ML-r2SCAN gives a (01-15)-oriented Y2B2O surface in #166 a WF of 2.7 eV.